Predictions of a model fitted to DFT for known or invented materials.

[ML-r2SCAN+U] ScGaMoO6 in Pc: bulk modulus = 191 GPa
[ML-r2SCAN] YBi4SbPd4 in P21/m: predicted band gap E_g = 0.0 eV
[ML-r2SCAN+U] monoclinic NbLi3O3 in C2/m (remark: without LO-TO splitting): ω_max(Γ) = 699 1/cm
[ML-r2SCAN+rVV10] Ge25Se33Si42 glass (remark: a learned potential made the glass): ΔE_form = -0.1 eV atom⁻¹
[ML-r2SCAN+rVV10] triclinic Ge9H32C27N8O4 in P1: electron effective mass m* = 4 m_e
[ML-r2SCAN+rVV10 on a learned potential's paths] Mg2CdS3 in Cc, S migration by the interstitial mechanism, path: the easiest: diffusion energy barrier = 0.6 eV
[ML-vdW-DF3-opt2] Zr4CS5 in C2/m: predicted band gap E_g = 0.0 eV
[ML-r2SCAN+rVV10] amorphous Ta93Nb7 oxide (remark: a learned potential made the glass): E = 91 GPa